Calculated results with some random noise added

Q: What does approximate r2SCAN give for Nb_Ge bound to a nearest-neighbour Ge vacancy in charge state -3 in GeO2 in P42/mnm (rutile)?
A: The migration barrier (along [0 0 1]) is 4.81 eV.

Task: estimate the approximate r2SCAN result for Ge on the Sc site paired with a Sc vacancy with charge -2 in bixbyite Sc2O3.
Answer: rate-limiting migration barrier (in all three dimensions) 2.35 eV

Q: What does approximate r2SCAN give for Cl on interstitial sites in the -1 charge state in ZrSiO4 in I41/amd (zircon-type) (remark: In r2SCAN a form with the displaced host atom further from the guest, or the host further rearranged, lies up to 0.5 eV below the lowest compact form)?
A: The migration energy (along [0 0 1]) is 0.32 eV.

Q: What does approximate HSE06 give for O-site F with an adjacent O vacancy in charge state +1 in rutile SnO2 (remark: The lowest form has the vacancy as far from the guest as the definition allows, so they may repel, and be kept together only by the definition; In r2SCAN, at the highest saddle, a mostly filled level lies 0.13 eV above the host's conduction edge, so with that method's gap the defect may not hold this charge there)?
A: The hopping barrier for long-range diffusion (in all three dimensions) is 2.89 eV.

Task: estimate the approximate r2SCAN result for the Ta interstitial, q = +2 in wurtzite GaN (unpaired electrons: 1).
Answer: migration barrier (within the (0 0 1) plane) 0.87 eV

Task: estimate the approximate HSE06 result for the Zr interstitial [+2] in litharge-type SnO (remark: In r2SCAN a form with the displaced host atom further from the guest, or the host further rearranged, lies up to 0.6 eV below the lowest compact form; The lowest form's or the saddle's largest moves, in the smaller cell and then in HSE06, add up to over 0.8 Å, so HSE06's value is less sure).
Answer: hopping barrier for long-range diffusion (within the (0 0 1) plane) 1.62 eV

Task: estimate the approximate r2SCAN result for vacancy-assisted Ru on Ti sites (with V_Ti) in C54 TiSi2.
Answer: migration energy (along [0 1 1]) 4 eV

Q: What does approximate HSE06 give for Na migration by the interstitial mechanism in Al2O3 in R-3c (corundum, charge +1)?
A: The diffusion barrier (within the (0 0 1) plane) is 2.47 eV.

Q: What does approximate r2SCAN give for substitutional W on the Ti sublattice diffusing with a Ti vacancy with charge -2 in TiO2 in I41/amd (anatase)?
A: The long-range migration barrier (along [1 0 0]) is 2.6 eV.

Task: estimate the approximate HSE06 result for H in interstitial configuration with charge -1 in AlN in P63mc (wurtzite).
Answer: migration barrier (along [0 0 1]) 1.54 eV

Task: estimate the approximate r2SCAN result for Cu migration by the vacancy mechanism in TaN in P-6m2 (WC-type, on Ta's site, paired with a vacancy of Ta) (remark: 2 of the search's elastic bands or relaxations gave no result, which could hide a lower path).
Answer: kinetic barrier to long-range diffusion (within the (0 0 1) plane) 3.2 eV

Q: What does approximate r2SCAN give for Ti-site Ni with an adjacent Ti vacancy in TiC in Fm-3m (rock-salt) (remark: The search reached its limit of time before it had tried every likely hop, so a lower path is likelier than usual; The C atoms round a vacancy of Ti can bond to each other in many ways, of which a search meets only some)?
A: The migration energy (in all three dimensions) is 6.07 eV.

Q: What does approximate HSE06 give for Fe atom at an interstitial site carrying total charge 0 in 4H-SiC (unpaired electrons: 2)?
A: The migration energy (within the (0 0 1) plane) is 2.26 eV.

Task: estimate the approximate r2SCAN result for the +1 state of interstitial P atoms in ZnTe (zinc-blende).
Answer: migration barrier (in all three dimensions) 0.53 eV

Task: estimate the approximate r2SCAN result for the interstitial K atom, q = +1 in ZrO2 in P21/c (monoclinic).
Answer: long-range migration barrier (along [0 1 0]) 2.02 eV

Q: What does approximate HSE06 give for Br migration by the interstitial mechanism in CdTe in F-43m (zinc-blende, charge +1)?
A: The diffusion barrier (in all three dimensions) is 0.38 eV.

Task: estimate the approximate r2SCAN result for C on interstitial sites carrying total charge +4 in LiTaO3 (rhombohedral) (remark: In r2SCAN a form with the displaced host atom further from the guest, or the host further rearranged, lies up to 0.2 eV below the lowest compact form).
Answer: rate-limiting migration barrier (in all three dimensions) 1.32 eV

Q: What does approximate r2SCAN give for the Ge interstitial carrying total charge +2 in GaP in F-43m (zinc-blende)?
A: The migration barrier (in all three dimensions) is 0.64 eV.

Task: estimate the approximate r2SCAN result for O migration by the interstitial mechanism in Cu in Fm-3m (fcc).
Answer: diffusion barrier (in all three dimensions) 0.63 eV

Q: What does approximate r2SCAN give for H atom at an interstitial site in the -1 charge state in bulk 2H-WS2 (remark: r2SCAN's barrier changed by -0.10 eV from the smaller supercell to the larger, so it may not be converged in the cell's size)?
A: The long-range migration barrier (within the (0 0 1) plane) is 1.05 eV.

Task: estimate the approximate r2SCAN result for substitutional N on the O sublattice diffusing with a O vacancy carrying total charge +1 in MgO (rock-salt).
Answer: migration barrier (in all three dimensions) 3.08 eV

Task: estimate the approximate HSE06 result for the F interstitial with charge -1 in Ga2O3 (β-phase).
Answer: migration barrier (along [0 1 0]) 0.78 eV

Task: estimate the approximate HSE06 result for Hf_int, q = +2 in CaF2 in Fm-3m (fluorite-type, unpaired electrons: 2).
Answer: migration barrier (in all three dimensions) 2.19 eV

Q: What does approximate r2SCAN give for interstitial Sn atoms in the +4 charge state in garnet Y3Al5O12 (remark: r2SCAN's barrier changed by -0.30 eV from the smaller supercell to the larger, so it may not be converged in the cell's size; In r2SCAN a form with the displaced host atom further from the guest, or the host further rearranged, lies up to 0.2 eV below the lowest compact form)?
A: The diffusion barrier (in all three dimensions) is 1.78 eV.